# Output of a DFT surrogate for real and hypothetical materials (not simulated directly)

Crystal & Theory & Remark & Density [g/cm³] \\
\hline
amorphous In$_{0.58}$Al$_{0.36}$B$_{0.06}$O$_{1.5}$ & ML-r2SCAN+rVV10 & a learned potential made the glass & 5.46 \\
amorphous Ge$_{0.73}$Te$_{0.1}$S$_{0.17}$ & ML-r2SCAN+rVV10 & a learned potential made the glass & 4.83 \\
amorphous Ge13P3Te84 & ML-r2SCAN+rVV10 & a learned potential made the glass & 5.48 \\
amorphous Hf45Ta40Fe9Mg6 oxide & ML-r2SCAN+rVV10 & a learned potential made the glass & 8.26 \\